ML-r2SCAN predicts that LaMn4In2 in I4/mmm has an interband ε2 (2 eV) of 18.8.
ML-r2SCAN gives Ga₉Co₈Rh₂₇ in Pc an interband ε2 (2 eV) of 28.0.